Estimates, from a fitted model

Table. ML-estimated enthalpy of formation [eV atom⁻¹].
NpS2: -1.84
U2Y: -0.01
UTeO6: -2.21
Fe2U3O21H18: -1.68
ThBa4Se9: -1.78
AcF3 (actinium fluoride) (P63/m, No. 176): -4.43
PaFe2F11: -3.06
ThTi3C4: -0.80
KFeU2O8 (C2/m, No. 12): -2.87
In0.3Po0.7H3.1: 0.16
K9AmSb3P: -0.64
U0.18Ti2.82O6: -3.29
UAl2 (uranium dialuminide): -0.31
ThO (thorium monoxide): -3.09
Th3Cr2P8: -1.02
Th2S5: -2.03
At2Br: -0.11
Ti2NbUO8: -3.30
ScTh2Na4OF13: -3.85
Mg3Np: -0.03
NpEr: -0.04
ZnUO4: -2.77
K4NpO5: -2.39
PoCo2VSn: -0.13
PuTe2: -1.22